Properties predicted by machine learning.

HfAlGaTe10 (space group C2) / ML-r²SCAN+rVV10 / hole mass: 0.5 m_e
Ra$_4$B$_2$ON$_4$ (space group C2/m) / ML-r²SCAN / hole mass: 2.5 m_e
CsK$_2$Ag$_3$As$_2$ (cesium potassium silver arsenide) (space group R$\bar{3}$m) / ML-r²SCAN+rVV10 / hole mass: 0.8 m_e
BaPbO$_2$ (barium lead oxide) (space group P4$_3$32) / ML-r²SCAN+rVV10 / hole mass: 0.9 m_e